Co₁₀ZnO₁₀(OH)F (R-3m)
functional: ML-r2SCAN+rVV10, without spin-orbit coupling, over all directions
conduction-band effective mass: 0.8 m_0

WNi₁₄Ge (P4/mmm)
functional: ML-r2SCAN
estimated bandgap: 0.0 eV